{"formula": "α-W₂ZrO₈(110) surface", "xc": "ML-RPBE", "adsorption energy of CO calculated with the RPBE functional [eV]": -0.59}
{"formula": "Sm₂O₃ (samarium oxide)", "sg": "P3̄m1", "case": "(022̄1) slab, from the bulk band edges", "xc": "ML-DFT-r2SCAN", "remark": "4f levels left out", "E_vac − E_VBM [eV]": 5.70}
{"formula": "Mg₃IrGa₃ intermetallic", "sg": "P6₃/mmc", "xc": "ML-DFT-r2SCAN", "unscreened plasma frequency [eV]": 4.32}
{"formula": "film of ZnGeAs₂(110) on trigonal Si₃N₄(101̄0)", "xc": "ML-r²SCAN+rVV10", "remark": "this method failed a lab check", "work of separation W_sep [J/m²]": 1.60}
{"formula": "RbSbOF₄", "sg": "P2₁/m", "xc": "ML-DFT-r2SCAN", "ε_elec from r2SCAN": 2.18}
{"formula": "interface of KTaₓSb₁₋ₓO₃ (x = 0.75) with LaGaₓIn₁₋ₓO₃ (x = 0.5), strained to Ca₀.₅Pb₀.₅Zr₀.₅Sn₀.₅O₃ (001)", "xc": "an ML model of a dielectric-dependent hybrid + spin-orbit coupling", "remark": "this method failed a lab check", "Ev(KTa₀.₇₅Sb₀.₂₅O₃) - Ev(LaGa₀.₅In₀.₅O₃) [eV]": -0.21}
{"formula": "Fe₆GaGe (iron gallium germanide)", "sg": "R3̄m", "case": "(112̄0) slab", "xc": "ML-DFT-r2SCAN", "vacuum work function [eV]": 4.67}
{"formula": "Cd(0001) on Mo2C(110) (ζ-Fe2N structure)", "xc": "ML-r²SCAN+rVV10", "remark": "this method failed a lab check", "work of separation W_sep [J/m²]": 2.43}
{"formula": "Cu(001)/fluorite-structured CeO₂(110)", "xc": "ML-r²SCAN+rVV10 with HSE06 band edges", "electron Schottky barrier [eV]": 0.91}
{"formula": "Y3Ir4Co7", "sg": "Pca21", "xc": "ML-DFT-r2SCAN", "unscreened plasma frequency [eV]": 2.24}
{"formula": "MgCuLiSiS₄", "sg": "P2₁", "case": "Si-on-Mg antisite", "xc": "an ML model of the study of a defect (r²SCAN+rVV10, against HSE06's band edges)", "remark": "further charges may be stable", "ΔHf of the defect at EF = E_VBM + Eg/2 in its most favorable growth limit [eV]": 2.38}
{"formula": "Ag₂BaSiTe₃Se", "sg": "Cm", "xc": "ML-DFT-HSE06", "estimated band-gap energy [eV]": 0.94}
{"formula": "ZnBe3Se4", "sg": "P-43m", "case": "Ni on Zn's site", "xc": "ML-DFT-HSE06", "remark": "further charges may be stable", "E(+/0) - E_VBM [eV]": 0.08}
{"formula": "interface of AlₓGa₁₋ₓSb (x = 0.5) with InAs₁₋ₓSbₓ (x = 0.0625), strained to GaSb (110)", "xc": "ML-HSE06 + spin-orbit coupling", "remark": "this method failed a lab check", "Ec(InAs₀.₉₃₇₅Sb₀.₀₆₂₅) - Ec(Al₀.₅Ga₀.₅Sb) [eV]": -1.30}
{"formula": "a-Al-B-Ti-O (cation ratio Al:B:Ti = 58:32:10)", "xc": "ML-r²SCAN+rVV10", "remark": "a learned potential made the glass", "tensile modulus [GPa]": 115}
{"formula": "a-Ga-Sn-Al-O (cation ratio Ga:Sn:Al = 53:40:7)", "xc": "ML-DFT-r2SCAN", "remark": "a learned potential made the glass", "static dielectric constant ε0": 12.8}
{"formula": "film of YB₂(112̄0) on YGe(010)", "xc": "ML-r²SCAN+rVV10", "remark": "this method failed a lab check", "work of separation W_sep [J/m²]": 2.26}
{"formula": "La3Pd2", "sg": "Cc", "xc": "ML-DFT-PBEsol", "bulk resistivity at room temperature [μΩ·cm]": 242}
{"formula": "Sm₆Mn₂Ge (samarium manganese germanide)", "sg": "Immm", "xc": "ML-DFT-r2SCAN", "remark": "4f levels left out", "estimated band-gap energy [eV]": 0.00}
{"formula": "NiAs(101̄1) contact to Na₂S(111)", "xc": "ML-r²SCAN+rVV10 with HSE06 band edges", "remark": "this method failed a lab check", "electron Schottky barrier [eV]": 1.19}
{"formula": "Ni₃Mn on an Al₂O₃ substrate, with 7 O/nm² at the interface", "xc": "ML-DFT-r2SCAN", "remark": "a learned potential made the glass", "W_sep (unrelaxed) [J/m²]": 2.11}
{"formula": "Sr23CdSi8O40", "sg": "P4", "case": "Cd and O on each other's sites, charge: 0", "xc": "ML-DFT-r2SCAN", "total energy change on exchanging the positions of two nearby atoms [eV]": 5.48}
{"formula": "crystalline Hf₃WN₄ on an Al₂O₃ substrate, with 2 O/nm² at the interface", "xc": "ML-DFT-r2SCAN", "remark": "a learned potential made the glass", "W_sep (unrelaxed) [J/m²]": 3.74}
{"formula": "Ba₂InZnSn₂ intermetallic", "sg": "P6̄m2", "xc": "ML-DFT-r2SCAN", "estimated band-gap energy [eV]": 0.00}
{"formula": "Cr13Ga2", "sg": "C2/m", "xc": "ML-DFT-r2SCAN", "shear modulus G [GPa]": 103}
{"formula": "KNa₂CrO₄ (potassium sodium chromium oxide)", "sg": "I222", "xc": "ML-r²SCAN+U", "conduction-band effective mass [m_e]": 9.2}
{"formula": "SmGaO₃ (samarium gallium oxide)", "sg": "Pnma", "xc": "ML-r²SCAN+U", "remark": "without LO-TO splitting", "highest-frequency Γ mode without LO–TO splitting [1/cm]": 687}
{"formula": "Mg₃Ga₈As₁₀ (magnesium gallium arsenide)", "sg": "P3m1", "xc": "ML-r²SCAN+rVV10, quasi-harmonic to first order", "mean linear thermal expansion coefficient at 300 K from r2SCAN [10⁻⁶/K]": 6.7}
{"formula": "Y₂MgSe₄ (yttrium magnesium selenide)", "sg": "Fd3̄m", "case": "interstitial Mg, under the most favorable growth conditions for the defect", "xc": "ML-r²SCAN+rVV10 with HSE06 band edges", "remark": "further charges may be stable", "formation energy for EF in the middle of the band gap [eV]": -0.66}
{"formula": "Na₂Y₂PaS₆ (sodium yttrium protactinium sulfide)", "sg": "C2/m", "xc": "ML-r²SCAN+rVV10", "enthalpy of formation [eV atom⁻¹]": -2.06}
{"formula": "LaScO₃(111) deposited on SnS₂(0001)", "xc": "ML-r²SCAN+rVV10 with HSE06 band edges", "Ev(LaScO₃) - Ev(SnS₂) [eV]": 0.71}
{"formula": "a-SiO₂/a-HfO₂ heterostructure with a ternary oxide interlayer of 50 cation% Al and 50 cation% Tc", "xc": "ML-DFT-r2SCAN", "remark": "a learned potential made the glass; this method failed a lab check; the HfO2 is largely crystalline", "ΔVt [V]": -0.043}